* Sr₁₅Cu₈MgO₂₄ (space group C2): ML-HSE06 estimated bandgap 2.99 eV
* RbKHfS₃ (space group C2/c): ML-HSE06 estimated bandgap 3.20 eV
* Ga₆SnS₈ (space group Ima2): an ML model of an optimally tuned hybrid with spin-orbit coupling estimated bandgap 3.02 eV
* LaC₂IO₆ (space group C2/c): ML-HSE06 estimated bandgap 4.34 eV
* sodium zinc pyrophosphate (space group P4₂/mnm): ML-HSE06 estimated bandgap 6.24 eV
* LiMnSnO4 (space group P4322): ML-HSE06 estimated bandgap 3.13 eV
* HgZn3S4 (space group P3112): ML-DD-r2SCANH with spin-orbit coupling estimated bandgap 2.67 eV
* HfPd₂Au₆ (space group C2/m): ML-HSE06 estimated bandgap 0.00 eV
* NaAuHoGaO4 (space group P2/m): ML-HSE06 (remark: 4f levels left out) estimated bandgap 2.71 eV
* gallium phosphate (space group P-42₁m): ML-DD-r2SCANH with spin-orbit coupling estimated bandgap 7.48 eV
* Mn₈AsP₃Br₄ (space group R-3m): ML-HSE06 estimated bandgap 1.59 eV
* C₁₂H₂₆Cl₂Mg₂O₄V (space group P-1): ML-HSE06 estimated bandgap 4.21 eV
* TaSi₂N₄ (space group P6₃/mmc): ML-HSE06 estimated bandgap 0.13 eV
* scandium monoselenide (space group Pmmn): ML-evGW0 estimated bandgap 0.19 eV
* TiV₂CN₂ (space group P6₃/mmc): ML-HSE06 estimated bandgap 0.00 eV
* Ba₂AuO₂Cl (space group R-3m): ML-HSE06 estimated bandgap 3.89 eV
* Rb2YTh5O11N (space group Pm): ML-HSE06 estimated bandgap 3.72 eV
* GaRu₂(CO)₆Cl₆·8H₂O (space group P-1): ML-HSE06 estimated bandgap 2.13 eV
* SmZnAsO (space group P4/nmm): ML-GW (G0W0@r2SCAN) (remark: 4f levels left out) estimated bandgap 1.93 eV
* CsK₂YbCr₂O₈ (space group Cm): ML-HSE06 estimated bandgap 2.15 eV
* Li₂Ba₃ZrSi₂O₈(SO₄)₂ (space group P-3): ML-HSE06 estimated bandgap 5.79 eV
* Ba₂CoPdN (space group P4/mmm): ML-HSE06 estimated bandgap 0.00 eV
* W2O3(PO4)2 (space group P21/c): ML-HSE06 estimated bandgap 4.07 eV
* Pt₂HfO₆ (space group P4₂/mnm): ML-HSE06 estimated bandgap 2.30 eV